Compound, Theory, Remark, Modulus of elasticity [GPa]
amorphous B0.46C0.06N0.48 (2.961 g/cm3), ML-r2SCAN+rVV10, a learned potential made the glass, 453
"amorphous silicon hafnium oxynitride (Hf/(Si+Hf) = 0.28, N/(N+O) = 0.9)", ML-r2SCAN+rVV10, a learned potential made the glass, 204
amorphous Zr0.57La0.18Hf0.16Al0.09O1.86, ML-r2SCAN+rVV10, a learned potential made the glass, 126
amorphous Ni0.05C0.95 (2.308 g/cm3), ML-r2SCAN+rVV10, a learned potential made the glass, 283